compound  method  remark  density [g/cm³]
a-B19Co12Fe69  ML-DFT-r2SCAN  a learned potential made the glass  7.51